1. C16H13NO6W (P-1): ML-DFT (r2SCAN) (remark: without LO-TO splitting) ω_max(Γ) 3212 cm^-1
2. Pd(100)/single-layer PtTe₂: ML-r2SCAN+rVV10 work of separation without relaxation 2.06 J/m^2
3. BaMnSeO₆ (C2, #5): ML-DFT (r2SCAN) hole effective mass mh* 12.0 m₀
4. Fr6Rb2ClF9 (Cmmm): ML-DFT (r2SCAN) ΔEf -2.69 eV/atom
5. Y₆Se₅S(101̄) (C2/m, #12): ML-DFT (r2SCAN) surface formation energy 0.57 J/m^2
6. YNi3B2 (P4/m): ML-DFT (r2SCAN) resistivity ρ at 300 K 38.5 uOhm cm
7. RhAlWO₆(100) (P4₂nm, #102), from the bulk band edges: ML-hybrid DFT (HSE06) E_vac − E_VBM 8.18 eV
8. Hf₀.₈P₀.₂O₁.₈N₀.₂ on a GaN substrate: ML-r2SCAN with hybrid band edges (remark: a learned potential made the glass; this method failed a lab check) conduction band discontinuity (Hf₀.₈P₀.₂O₁.₈N₀.₂ relative to GaN) 2.20 eV
9. RhRu₇ (P6̄m2, #187), vacancy-mediated Ru self-diffusion, path: the easiest: ML-r2SCAN on a learned potential's paths migration barrier 2.23 eV
10. zinc diphosphide (P2₁/c, #14), substitutional C on the P site: ML-hybrid DFT (HSE06) (remark: further charges may be stable) (1-/0) defect level above the top of the valence band 0.41 eV
11. TiGa₃(001) (I4/mmm)/BaCu₂O₂(001) (I4₁/amd) interface: ML-r2SCAN+rVV10 with HSE06 band edges (remark: this method failed a lab check) Schottky barrier to the conduction band 0.48 eV
12. LiCuO₂ (P6₃/m, #176): ML-r2SCAN+U K0 55 GPa
13. K₂HgO₂ (I4/mmm, #139): ML-r2SCAN and r2SCAN+rVV10 electronic contribution to the dielectric constant 3.03
14. CsAsBr₄ (P1̄, #2): ML-hybrid DFT (HSE06) electronic contribution to the dielectric constant 3.63
15. InAlN2 (Pna21), Si on Al's site: ML-r2SCAN with HSE06 band edges (remark: further charges may be stable) (0/1+) defect level above the top of the valence band 2.72 eV
16. YH₂(110) (Fm3̄m)/ScSe(0001) (P6₃/mmc) interface: ML-r2SCAN+rVV10 with HSE06 band edges (remark: this method failed a lab check) Schottky barrier to the conduction band 0.52 eV
17. CaCu₃B₃Pt₃ (P4/mmm, #123): ML-DFT (r2SCAN) K0 173 GPa
18. Na₂Rh₂GeSe₆ (C2/m, #12), Ge-on-Se antisite: an ML model of the study of a defect (r2SCAN+rVV10, against HSE06's band edges) (remark: further charges may be stable) defect formation energy for a midgap Fermi level, minimized over the allowed atomic chemical potentials 1.86 eV
19. amorphous Hf38Ti32La18Al12 oxide: ML-r2SCAN+rVV10 (remark: a learned potential made the glass) mass density 6.52 g/cm3
20. Sc6As2S (P21/c): ML-DFT (r2SCAN) predicted band-gap energy 0.00 eV
21. Li₃YLuAlFe₂H₁₆ (P1̄, #2): ML-DFT (r2SCAN) predicted band-gap energy 2.16 eV
22. gold (Fm3̄m, #225), dilute limit of Pt doping: ML-DFT (r2SCAN) solution energy E_sol (elemental solute reference) 0.05 eV
23. K₃Y₃In₈Te₅S₁₀ (R3̄m, #166): ML-hybrid DFT (HSE06) predicted band-gap energy 1.40 eV
24. ScIr4Zn8 (I4/mmm), (112) surface: ML-DFT (r2SCAN) electron work function 4.33 eV
25. Y₄InN₅ (Pbcm, #57), neutral N vacancy, at the N-rich extreme: ML-DFT (r2SCAN) formation energy E_f 1.50 eV
26. melt-quenched amorphous Mg₀.₄₂Zn₀.₂₆Ga₀.₁₈Sn₀.₁₄O₁.₂₃: ML-r2SCAN+rVV10 (remark: a learned potential made the glass) mass density 4.79 g/cm3
27. Cu(100)/single-layer TiS₃: ML-r2SCAN+rVV10 work of separation without relaxation 1.55 J/m^2
28. NdMgAsO (P4/nmm), temperature: 300: ML-DFT (r2SCAN) average lattice thermal conductivity κL at 300 K without isotope scattering (Boltzmann transport equation, r2SCAN) 8.4 W m⁻¹ K⁻¹
29. interface between Sn(100) and Sr-terminated SrSnO₃(010): ML-r2SCAN+rVV10 (remark: this method failed a lab check) ideal work of separation 0.62 J/m^2
30. YSiSnGeCl₂ (P4/nmm, #129): ML-r2SCAN+rVV10 K0 48.8 GPa
31. LiTl₂Sn₅Bi₂Pt (P3, #143): ML-DFT (r2SCAN) plasma frequency 3.44 eV
32. tin (I4₁/amd, #141), dilute limit of Ru doping: ML-DFT (r2SCAN) solution energy E_sol (elemental solute reference) 0.96 eV